# Properties predicted by machine learning for possibly hypothetical materials (not simulated directly)

| formula | space group | method | remark | result |
|---|---|---|---|---|
| SrAg4Zn2 | I4/mmm | ML-r²SCAN | - | plasma frequency 5.58 eV |
| interface of β-Ga0.75Al1.25O3 with β-Al1.5In0.25Ga0.25O3, (010) orientation, at the in-plane lattice constant of β-Al0.25Ga1.75O3 | - | an ML model of a dielectric-dependent hybrid with spin–orbit coupling | this method failed a lab check | valence band discontinuity ΔEv (positive if higher in β-Al1.25Ga0.75O3) 0.13 eV |
| amorphous Mg9Ge4Se33S54 | - | ML-r2SCAN with HSE06's shift | a learned potential made the glass; this method failed a lab check | estimated optical band gap Eg from the Tauc plot 1.94 eV |
| non-crystalline Ca12Co78Sc10 | - | ML-r²SCAN | a learned potential made the glass | material density 6.41 g cm⁻³ |